Estimates, from a fitted model

ML-estimated work function [electronvolts]
Ce0.05La0.95B5.86 | 2.60
Ca₀.₈La₀.₂B₆ | 2.63
SbTeCl | 5.17
GaN2O9 | 5.88
Na₆GeS₅ | 4.11
Pt₀.₉₇Cu₁.₈Ni₀.₂ | 5.10
CuBiSe2 | 5.23
Mg0.5Ir0.5 | 3.86
Zr₀.₉₉Lu₀.₀₁C₀.₉₃ | 3.90
La₀.₅₃Sr₀.₄₇Al₆ | 3.73
Cr₃Te₁.₂₈S₂.₇₂ | 5.27
ZrC₀.₅₄₆Si₀.₃₆₄ | 3.90